A machine-learned model estimated all of the following values to approximate the stated functional; they are not calculations or measurements. Some random noise has been added.

If estimated r2SCAN is used for an extra Cr atom between lattice sites at the buried interface of WSi2-covered SiGe(001) (remark: an idealized interface), the resulting energy of segregation (dopant at the optimal interface site minus dopant in the semiconductor) is -2.0 eV.
For an interstitial C atom at the plane of contact between Ti3Ga and Si(111) (remark: an idealized interface), we find the estimated r2SCAN interfacial segregation energy to be -3.1 eV.
With the estimated r2SCAN functional, the segregation energy (minimum dopant energy over interface sites minus its energy within the semiconductor) for a single N atom replacing Si at the interface of Si(110) with an overlayer of Zr5Te4 (remark: an idealized interface) works out to -3.50 eV.
The predicted bulk-to-interface transfer energy (dopant energy at the best interface site minus that in the semiconductor) for S substituting for Si at the buried interface of Y5Ge3-covered Si(001) (remark: an idealized interface), using estimated r2SCAN, is -3.1 eV.
The estimated r2SCAN data give the minimum segregation energy (interface minus semiconductor interior, at the most favourable site) for the W interstitial at the interface between Pb and SiGe(110) (remark: an idealized interface) as about -0.8 eV.
As for Rh2Ge on Si(001) with an extra Mo atom between lattice sites at the interface (remark: an idealized interface), the interface segregation energy with estimated r2SCAN comes out at -2.0 eV.
For C occupying one Si site located at the SiGe(001)/MoB (relaxed from COD 9008953) boundary (remark: an idealized interface), the interfacial segregation energy expected from estimated r2SCAN is -1.17 eV.
Estimated r2SCAN puts the dopant segregation energy (best interface site relative to the semiconductor interior, negative if the interface is preferred) for Zn substituting for Si sitting between the TaGe2 film and the Si(001) surface (remark: an idealized interface) at -1.9 eV.
Estimated r2SCAN | a single S atom replacing Si at the Si(111) face beneath a layer of TaN (remark: an idealized interface) | segregation energy (dopant energy at the best interface site minus that inside the semiconductor) | -0.53 eV
We report the estimated r2SCAN segregation energy (best interface site versus semiconductor bulk, negative values favour pile-up) for TiSi2 on Ge(001) with the Zn_Ge substitutional defect at the interface (remark: an idealized interface) as about -0.69 eV.
The interfacial segregation energy (energy at the preferred interface site, taking the semiconductor interior as zero) that estimated r2SCAN assigns to one Ti atom in an interstitial position at the Si(001) face beneath a layer of Sc5Sn3 (remark: an idealized interface) is -1.66 eV.
Going by estimated r2SCAN, the dopant segregation energy for a single Se atom replacing Si at the interface that SiGe(110) forms with Pd (fcc) (remark: an idealized interface) should be -1.5 eV.
For a single Zn atom replacing Ge at the interface between CoSi2 (fluorite type) and Ge(001) (remark: an idealized interface), we find the estimated r2SCAN interface segregation energy (lowest-energy interface site minus semiconductor bulk site) to be -0.52 eV.
In the case of one N atom in place of a host Si atom at the interface that Si(110) forms with Cu3Se2 (remark: an idealized interface), the segregation energy (dopant energy at the best interface site minus that inside the semiconductor) from estimated r2SCAN is -2.9 eV.
Turning to an interface between VGe2 and Si(001) containing the Ti interstitial (remark: an idealized interface), the estimated r2SCAN best-site segregation energy (interface minus semiconductor interior) amounts to about -1.8 eV.
For the interfacial dopant segregation energy for the Zn/Si(110) heterointerface hosting interstitial Ag (remark: an idealized interface), the estimated r2SCAN value is -2.1 eV.
Here the segregation energy per dopant atom for one Ru atom in an interstitial position located at the Ge(001)/a-La0.6Al0.4O1.5 boundary (remark: an idealized interface; a learned potential made the glass) is given by estimated r2SCAN as -0.1 eV.
